Estimated by a model fitted to DFT

4H-SiC [P63mc], extra N atom between lattice sites and Sc at a site normally held by Si on neighbouring sites; surrogate HSE06; reaction energy gain for Sc_Si(0) + N_i(+1) → Sc_Si–N_i(+1) 1.35 eV
monoclinic HfO2 [P21/c], Ni on Hf's site next to interstitial O; surrogate HSE06; complex binding energy, Ni_Hf(-1) + O_i(0) → Ni_Hf–O_i(-1) 0.88 eV
wurtzite GaN, Si_Ga-C_i pair; ML-predicted HSE06; association energy for Si_Ga(+1) + C_i(+2) → Si_Ga–C_i(+3) -0.93 eV